K2NiO2 [No. 176]; ML-r2SCAN+U (remark: without LO-TO splitting); highest zone-center phonon: 734 cm-1